Estimated by a model fitted to DFT

| Crystal | Method | Remark | Work of separation [J/m²] |
|---|---|---|---|
| SrRuO<sub>3</sub>(010)/LiPd(10-10) interface | estimated r²SCAN+rVV10 | - | 2.96 |
| RbI(110)/Sr<sub>3</sub>BiN(110) interface | estimated r²SCAN+rVV10 | - | 0.57 |
| I-4 Zr3Te(100) on I4/mmm Rb2HgO2(001) | estimated r²SCAN+rVV10 | this method failed a lab check: work of separation | 1.53 |
| cubic La(111)/ZrSi<sub>2</sub>(010) interface | estimated r²SCAN+rVV10 | - | 3.31 |
| TaSi<sub>2</sub>(10-10)/MgPd(100) interface | estimated r²SCAN+rVV10 | - | 3.54 |
| P-3m1 TiSe2(0001) on I4/mmm TaNi2(110) | estimated r²SCAN+rVV10 | - | 1.74 |
| Ti<sub>3</sub>AlC<sub>2</sub>(0001)/BPO<sub>4</sub>(100) interface | estimated r²SCAN+rVV10 | this method failed a lab check: work of separation | 1.9 |
| Ni<sub>5</sub>Ge<sub>3</sub>(110)/SmRh(100) interface | estimated r²SCAN+rVV10 | - | 3.8 |
| Bi(0001)/Nb<sub>2</sub>C(0001) stack | estimated r²SCAN+rVV10 | this method has passed no lab check, and failed one on pairs that react | 2.14 |
| P63/mmc NiSb(10-10) on F-43m BN(100) | estimated r²SCAN+rVV10 | this method failed a lab check: work of separation | 0.8 |
| Be(0001)/SiO<sub>2</sub>(101) (P4<sub>1</sub>2<sub>1</sub>2) interface | estimated r²SCAN+rVV10 | this method failed a lab check: work of separation | 2.19 |
| YB<sub>12</sub>(111)/MgH<sub>2</sub>(101) interface | estimated r²SCAN+rVV10 | this method failed a lab check: work of separation | 2.71 |
| 4H SiC(0001)A on C2/c ZnSiO3(100) | estimated r²SCAN+rVV10 | - | 4.22 |
| Imma Ca3GeO(110) on P63/mmc InGaO3(0001) | estimated r²SCAN+rVV10 | - | 2.08 |
| LiH(100)/PtF<sub>4</sub>(010) interface | estimated r²SCAN+rVV10 | - | 2.02 |
| P-3m1 Ag2F(10-10) on R-3m CsICl2(11-20) | estimated r²SCAN+rVV10 | this method failed a lab check: work of separation | 0.41 |